Note: every value here is a machine-learned estimate of the named method's result; none was calculated or measured. Some random noise has been added.

We report the estimated DFT-HSE06 incremental interstitial binding energy for an interstitial hafnium atom attached to a vacancy with one Bi on neighbouring lattice sites in diamond cubic Si (Fd-3m) (remark: all defects neutral) as 3.1 eV.
The estimated r²SCAN+rVV10 relaxed separation energy per unit area for Tl(0001) deposited over 4.9 atoms of boron per square nanometre on rutile-type MgF$_2$(101) (remark: this method failed a lab check: a work of adhesion's change between two substrates) is 0.12 J/m^2.
As for the Mo(110)/orthorhombic perovskite-type LaScO$_3$(100) boundary decorated with 0.42 ML of fluorine (remark: this method failed a lab check: a work of adhesion's change between two substrates), the relaxed separation work (lower of the values for leaving the impurity on the film or on the substrate) with estimated r²SCAN+rVV10 comes out at 2.1 J/m^2.
Estimated DFT-r2SCAN best-site segregation energy (interface minus semiconductor interior) for an extra tantalum atom between lattice sites in the interfacial region of Rh (fcc)/Si(111) (remark: an idealized interface): about -1.6 eV.
Note on a vacancy whose nearest neighbours include one Sb and three As in silicon: total association energy (energy released when the vacancy and all dopants come together, all species neutral) with estimated DFT-HSE06 is 6.92 eV.
Turning to a complex of a Bi substitutional on O and a Mo substitutional on Hf in monoclinic hafnium(IV) oxide, the estimated DFT-HSE06 pairing energy (positive = bound) for neutral defects amounts to 1.9 eV.
Estimated DFT-HSE06 puts the E_bind for neutral pair from neutral constituents (positive means attraction) for the Ga–vacancy complex (Ga_Si–V_O) in zircon-type ZrSiO4 at about 4.03 eV.
The short answer is that the estimated r²SCAN+rVV10 relaxed separation energy per unit area for the TiAl(101)/anti-rutile-type Ti$_2$N(101) interface after the addition of chromium at 0.81 monolayer coverage (remark: this method has passed no lab check, and failed one on pairs that react) is about 4.3 J/m^2.
Property: relaxed separation work; system: a layer of Pb(111) on a substrate of TaN(10$\bar{1}$0) (tungsten carbide type) with an amount of chromium equivalent to 1.44 ML sandwiched between them (remark: not checked against measurements); estimated DFT-r2SCAN value: 2.21 J/m^2.
With exchange and correlation described by estimated r²SCAN+rVV10, the relaxed work of separation for a layer of CuAu(101) on a substrate of rock salt-type TaC(001) with 0.83 ML of sulfur sandwiched between them (remark: this method has passed no lab check, and failed one on pairs that react) is 1.36 J/m^2.
Density functional theory with estimated DFT-HSE06 puts the association energy for neutral pair from neutral constituents (> 0 is attractive) for Sc on Si's site next to interstitial Au in diamond cubic Si (Fd-3m) at 2.9 eV.
